Q: What does ML-DFT (r2SCAN) give for amorphous Si65Sr35 oxynitride with 14% N (remark: a learned potential made the glass)?
A: The predicted gap with tail states is 3.59 eV.

Q: What does ML-r2SCAN+rVV10 give for a copper(100) contact to bismuth oxybromide monolayer?
A: The unrelaxed work of separation is 0.50 J/m².